Machine-learning estimates, not calculations

tetragonal SrTiO3 (space group I4/mcm), As-on-Sr substitution and substitutional Nb on the Sr site side by side; surrogate HSE06 (remark: shallow levels aren't counted); E_C − ε(+3/+2): 0.78 eV
monoclinic ZrO2, nearest-neighbor pair of an extra, interstitial K atom and a F_i interstitial; ML-predicted HSE06 (remark: shallow levels aren't counted); E_C − ε(+1/0): 4.14 eV
4H-SiC, nearest-neighbor pair of a N atom at an interstitial site and B substituting for C; estimated HSE06 (remark: shallow levels aren't counted); -1/-2 transition level relative to the CBM (downward): 0.28 eV
h-BN (space group P63/mmc), Mn on B's site next to interstitial H; estimated HSE06 (remark: shallow levels aren't counted); -1/-2 level below the conduction band minimum: 0.53 eV
Hf0.5Zr0.5O2 in hafnia's polar orthorhombic form, with Hf and Zr in alternate (001) planes, Mg_Zr-Si_Hf pair; ML-estimated HSE06 (remark: shallow levels aren't counted); transition level below conduction band (-3/-4): 0.28 eV
litharge-type SnO, Zr on Sn's site next to interstitial Mn; ML-HSE06 (remark: shallow levels aren't counted); depth of the +3/+2 level below the CBM: 0.48 eV
rutile SnO2, Lu_Sn-V_O pair; estimated HSE06 (remark: shallow levels aren't counted); transition level below conduction band (+2/+1): 2.76 eV
rutile TiO2, extra, interstitial Cr atom beside a La_Ti substitution; estimated HSE06 (remark: shallow levels aren't counted); distance of the +3/+2 level below the conduction band: 2.97 eV
2H-WSe2 (space group P63/mmc), nearest-neighbour pair of F on the Se sublattice and the F-on-Se substitution; ML-estimated HSE06 (remark: shallow levels aren't counted); +1/0 thermodynamic level below the CBM: 0.89 eV
zircon, ZrSiO4, Al replacing a Zr atom paired with Sr in place of one Zr atom; ML-estimated HSE06 (remark: shallow levels aren't counted); 0/-1 thermodynamic level below the CBM: 5.63 eV
InGaZnO4 (space group P2/m), Si on In's site next to a vacancy of Ga, an ordered alloy; ML-predicted HSE06 (remark: shallow levels aren't counted); CBM-referenced depth of ε(+2/+1): 2.82 eV
cubic BAs (space group F-43m), In_B-Re_B complex; surrogate HSE06 (remark: shallow levels aren't counted); transition level below conduction band (+1/0): 0.66 eV
periclase (MgO), Ca occupying one Mg site and a vacancy left by a missing O atom on neighbouring sites; ML-HSE06 (remark: shallow levels aren't counted); ε(+2/+1) measured down from the conduction band edge: 3.98 eV
bixbyite Y2O3, Ga_O-V_O pair; ML-predicted HSE06 (remark: shallow levels aren't counted); transition level below conduction band (+2/+1): 2.9 eV
hexagonal La2O3, extra Li atom between lattice sites in the first coordination shell of C at a site normally held by La; ML-HSE06 (remark: shallow levels aren't counted); -2/-3 thermodynamic level below the CBM: 1.21 eV
α-quartz SiO2, Cd on the Si sublattice adjacent to the C-on-O substitution; surrogate HSE06 (remark: shallow levels aren't counted); -2/-3 thermodynamic level below the CBM: 1.2 eV
diamond-cubic Ge (space group Fd-3m), complex of one O atom in place of a host Ge atom and the F interstitial at nearest-neighbour separation; ML-predicted HSE06 (remark: shallow levels aren't counted); +1/-1 transition level relative to the CBM (downward): 0.12 eV
zinc-blende GaAs, complex of a vacancy left by a missing Ga atom and one W atom in place of a host Ga atom at nearest-neighbour separation; ML-HSE06 (remark: shallow levels aren't counted); transition level below conduction band (+1/0): 1.12 eV
zinc-blende GaP, Y_Ga-C_i pair; ML-HSE06 (remark: shallow levels aren't counted); transition level below conduction band (-1/-2): 0.52 eV
θ-Al2O3 (space group C2/m), Ge substituting for Al with Te at a site normally held by O as its nearest neighbour; ML-HSE06 (remark: shallow levels aren't counted); energy of the +3/+2 transition below the conduction band bottom: 5.75 eV
monoclinic HfO2, complex of a cobalt atom at an interstitial site and an extra, interstitial fluorine atom; surrogate HSE06 (remark: shallow levels aren't counted); charge transition level (0/-1) below the conduction band minimum: 1.37 eV
wurtzite GaN, In_Ga-C_i pair; ML-predicted HSE06 (remark: shallow levels aren't counted); transition level below conduction band (+2/+1): 2 eV
α-quartz GeO2, F_i interstitial beside a magnesium atom occupying a germanium site; ML-HSE06 (remark: shallow levels aren't counted); transition level below conduction band (-1/-2): 2.04 eV
HfSiO4 (space group I41/amd), I in place of one O atom paired with interstitial Na; estimated HSE06 (remark: shallow levels aren't counted); transition level below conduction band (0/-2): 0.82 eV
bulk 2H-MoS2, one Nb atom in place of a host Mo atom immediately neighbouring one Fe atom in an interstitial position; estimated HSE06 (remark: shallow levels aren't counted); ε(+1/0) measured down from the conduction band edge: 0.6 eV
zinc-blende ZnS (space group F-43m), Li_Zn-Ni_Zn pair; ML-predicted HSE06 (remark: shallow levels aren't counted); charge transition level (0/-1) below the conduction band minimum: 2.85 eV
bulk 2H-WS2, H at an interstitial site next to substitutional Ca on the W site; surrogate HSE06 (remark: shallow levels aren't counted); 0/-1 transition level relative to the CBM (downward): 1.32 eV
silicon, nearest-neighbor pair of a Cr interstitial and Se replacing a Si atom; surrogate HSE06 (remark: shallow levels aren't counted); distance of the +2/+1 level below the conduction band: 0.91 eV
orthorhombic Si2N2O, first-neighbour pair formed by an extra Mn atom between lattice sites and the Si monovacancy; ML-predicted HSE06 (remark: shallow levels aren't counted); +2/+1 transition level relative to the CBM (downward): 5.75 eV